Machine-learning estimates, not calculations

According to estimated HSE06, Ca on Hf's site next to interstitial Mn in monoclinic HfO2 (space group P21/c) has a binding energy (positive if they attract) (between neutral defects) of 5.23 eV.
According to estimated HSE06, Sr on Si's site next to a vacancy of O in alpha-quartz SiO2 (space group P3221) has a binding energy (positive if they attract) (Sr_Si(-2) + v_O(0) → Sr_Si–v_O(-2)) of 1.27 eV.
At the ML-predicted HSE06 level, the K-Re pair (K_Al–Re_Al) in wurtzite aluminum nitride shows a binding energy (positive if they attract) (K_Al(-2) + Re_Al(+1) → K_Al–Re_Al(-1)) of 1.34 eV.
At the ML-estimated HSE06 level, the Si-Ta pair (Si_O–Ta_Ga) in monoclinic gallium oxide shows a binding energy (positive if they attract) (Fermi level at the conduction band's bottom) of 1.14 eV.
According to ML-HSE06, a complex of vanadium replacing Si and the Cl interstitial in 4H-silicon carbide has a binding energy (positive if they attract) (vanadium_Si(-1) + Cl_i(-1) → vanadium_Si–Cl_i(-2)) of 0.67 eV.
According to estimated HSE06, the Be-O pair (Be_Zr–O_i) in monoclinic zirconia (space group No. 14) has a binding energy (positive if they attract) (Fermi level at the conduction band's bottom) of -0.22 eV.
At the surrogate HSE06 level, a complex of a Be substitutional and the vanadium interstitial in carbon (space group No. 227) shows a binding energy (positive if they attract) (Fermi level at mid-gap) of 4.39 eV.
According to ML-estimated HSE06, the Mg-Be pair (Mg_La–Be_i) in hexagonal lanthanum oxide has a binding energy (positive if they attract) (between neutral defects) of 3.12 eV.
At the estimated HSE06 level, the C-C pair (C_Al–C_i) in sapphire (alumina) shows a binding energy (positive if they attract) (Fermi level at the valence band's top) of 0.01 eV.
According to surrogate HSE06, B on Ga's site next to S on As's site in zinc-blende GaAs (space group F-43m) has a binding energy (positive if they attract) (Fermi level at mid-gap) of -0.27 eV.
At the estimated HSE06 level, the C-Se pair (C_Ge–Se_O) in rutile germanium dioxide shows a binding energy (positive if they attract) (C_Ge(0) + Se_O(0) → C_Ge–Se_O(0)) of 1.28 eV.
At the ML-estimated HSE06 level, the C-Y pair (C_Ga–Y_Ga) in hexagonal gallium nitride shows a binding energy (positive if they attract) (Fermi level at the conduction band's bottom) of 0.75 eV.
At the ML-predicted HSE06 level, the Mo-Ta pair (Mo_Ga–Ta_Ga) in zinc-blende gallium phosphide (space group No. 216) shows a binding energy (positive if they attract) (Mo_Ga(+1) + Ta_Ga(+2) → Mo_Ga–Ta_Ga(+3)) of -0.54 eV.
At the ML-HSE06 level, the C-Ga pair (C_N–Ga_B) in c-boron nitride shows a binding energy (positive if they attract) (C_N(+1) + Ga_B(0) → C_N–Ga_B(+1)) of 0.33 eV.